Surrogate-model predictions for possibly hypothetical materials (not simulated directly).

Compound & Symmetry & Method & Gap slope with pressure [meV/GPa] \\
\hline
CdCl2 & R-3m & ML-r²SCAN+U+rVV10 & -37 \\